AcBr6Fr2Na (space group Fm-3m), at 300 K; ML-r2SCAN+rVV10; κ_L (isotopically pure): 0.4 W/(m K)
BeSiN2 (space group P1), at 300 K; ML-r2SCAN; κ_L (isotopically pure): 154 W/(m K)
CsRbTiSe2S (space group C2/m), at 300 K; ML-r2SCAN; κ_L (isotopically pure): 0.5 W/(m K)
Mg3P8PtSi4 (space group P-4), at 300 K; ML-r2SCAN; κ_L (isotopically pure): 9 W/(m K)
ordered ZnTe0.2S0.8 (space group I-4m2), at 300 K; ML-r2SCAN; κ_L (isotopically pure): 13 W/(m K)
CaFe2O4-type BaDy2S4, at 300 K; ML-r2SCAN; κ_L (isotopically pure): 3 W/(m K)
Cd2Mg4O8Ru (space group I4/mcm); ML-r2SCAN; r2SCAN-BTE orientationally averaged lattice thermal conductivity at 300 K in the isotopically pure limit: 6 W/(m K)
AuCuGa2S4 (space group I-4); ML-r2SCAN; r2SCAN-BTE orientationally averaged lattice thermal conductivity at 300 K in the isotopically pure limit: 1.0 W/(m K)
cadmium monofluoride (CdF) (space group P4_2/ncm), at 300 K; ML-r2SCAN+rVV10; κ_L (isotopically pure): 2.3 W/(m K)
ordered Ti0.25Zr0.75O2 (space group I-42m); ML-r2SCAN; r2SCAN-BTE orientationally averaged lattice thermal conductivity at 300 K in the isotopically pure limit: 3 W/(m K)
Li2SrBe4O6 (space group P4/ncc), at 300 K; ML-r2SCAN; κ_L (isotopically pure): 5 W/(m K)
Cs2O9SnTh3 (space group P6_3/m), at 300 K; ML-r2SCAN; κ_L (isotopically pure): 4 W/(m K)